Surrogate-model predictions

3C-silicon carbide in No. 216, In interstitial migration, 3+ charge state
functional: ML-predicted r2SCAN
migration barrier: 3.19 eV

tetragonal zirconia in No. 137, Pd interstitial migration, neutral charge state
functional: surrogate HSE06
migration barrier: 1.32 eV

rock salt magnesium oxide in No. 225, diffusion of the Br_{O}-v_{O} complex, 1+ charge state
functional: ML-predicted r2SCAN
migration barrier: 4.53 eV

bixbyite yttrium oxide in No. 206, Si interstitial migration, 2- charge state
functional: estimated r2SCAN
migration barrier: 1.56 eV